These calculated values have been blurred a little, so none is exact

- BN (space group F-43m), interstitial Li diffusion, zinc-blende, charge +1: approximate HSE06 activation energy for migration (in all three dimensions) 1.81 eV
- monoclinic ZrO2, Ge_Zr substitution paired with Ta in place of one Zr atom: approximate HSE06 +1/-1 level relative to the VBM 3.67 eV
- monoclinic HfO2 (space group P21/c), one Nb atom in place of a host Hf atom directly beside an interstitial O atom: approximate HSE06 (remark: Nb_Hf–O_i(+1) is lower with its parts further apart) energy of the +2/+1 transition above the valence band top 0.4 eV
- wurtzite GaN, 1NN complex of one Sn atom in place of a host Ga atom with substitutional Mn on the Ga site: approximate HSE06 charge-conserving binding energy for Mn_Ga(0) + Sn_Ga(+1) → Mn_Ga–Sn_Ga(+1) -0.25 eV
- bulk 2H-WS2, mobile interstitial Zn with charge 0: approximate r2SCAN migration enthalpy (within the (0 0 1) plane) 1.71 eV
- beta-Ga2O3 (space group C2/m), Ge on the Ga sublattice and the Ga vacancy side by side: approximate HSE06 (remark: v_Ga can rearrange into a lower defect) binding energy (positive if they attract) (Fermi level at the conduction band's bottom) 1.86 eV
- zinc-blende AlAs, Te on As's site next to a vacancy of As: approximate HSE06 (remark: the host may rearrange around Te_As–v_As(-1); Te_As–v_As can rearrange into a lower defect) ε(0/-1) above the valence band maximum 1.48 eV
- bulk 2H-WSe2, vacancy left by a missing Se atom directly beside a vacancy on the W sublattice: approximate HSE06 (remark: a lower state of v_Se–v_W(-1) may be missing; the host may rearrange around v_Se–v_W(-2)) energy of the -1/-2 transition below the conduction band bottom 0.35 eV
- zircon-type ZrSiO4, complex of N at an O site and P in place of one Si atom: approximate HSE06 pair binding energy at total charge 0 0.95 eV
- zinc-blende GaP (space group F-43m), V_P defect as a nearest neighbour of the Ga vacancy: approximate HSE06 (remark: v_Ga can rearrange into a lower defect; v_P can rearrange into a lower defect) binding energy (positive if they attract) (v_Ga(-1) + v_P(+1) → v_Ga–v_P(0)) 2.11 eV
- bixbyite In2O3, C on O's site next to Sn on In's site: approximate HSE06 (remark: at or just beyond a band edge in HSE06) transition level above valence band (0/-1) 2.64 eV
- Ge (space group Fd-3m), cobalt migration by the interstitial mechanism, diamond-cubic, charge +1, unpaired electrons: 2: approximate r2SCAN (remark: The search reached its limit of time before it had tried every likely hop, so a lower path is likelier than usual) energy barrier for diffusion (excluding formation) (in all three dimensions) 0.18 eV